Surrogate-model predictions

| Compound | Symmetry | Case | Method | Result |
|---|---|---|---|---|
| 4H-SiC | P63mc | Si on C's site next to Sn on C's site | ML-estimated HSE | E$_{b}$ (energy released on pairing) for (Si$_\text{C}$-Sn$_\text{C}$)$^{•}$ formed from Si$_\text{C}^{×}$ + Sn$_\text{C}^{•}$ 0.38 eV |
| orthorhombic Si$_{2}$N$_{2}$O | Cmc2$_{1}$, orthorhombic | As$_\text{Si}$–Se$_\text{O}$ complex | ML-HSE | E$_{b}$ (energy released on pairing) for (As$_\text{Si}$-Se$_\text{O}$)′ formed from As$_\text{Si}$′ + Se$_\text{O}^{×}$ 1.12 eV |
| hafnon (HfSiO$_{4}$) | - | N$_\text{O}$–Ta$_\text{Hf}$ complex | ML-predicted HSE | E$_{b}$ (energy released on pairing) for Fermi level at the conduction band minimum -1.21 eV |
| monoclinic HfZrO$_{4}$ | Pc, monoclinic | Ga$_\text{Hf}$–Li$_\text{Hf}$ complex, ordered alloy structure | estimated HSE | E$_{b}$ (energy released on pairing) for (Ga$_\text{Hf}$-Li$_\text{Hf}$)′′ formed from Ga$_\text{Hf}$′ + Li$_\text{Hf}$′ 0.61 eV |